Machine-learning estimates, not calculations

According to ML-r2SCAN+rVV10, the tetragonal FePt (001)/C15 YNi₂ (111) interface has an ideal work of separation of 3.5 J m⁻².
At the ML-r2SCAN+rVV10 level, the tetragonal Ta₂B (211)/hexagonal LiPd (0001) interface shows an ideal work of separation of 4 J m⁻².